Machine-learning estimates, not calculations

Sb on Si's site next to interstitial Co in diamond cubic Si (space group Fd-3m) was studied in ML-predicted HSE06 (remark: shallow levels aren't counted), where its (1+/0) thermodynamic transition level above the valence band edge equals 0.98 eV.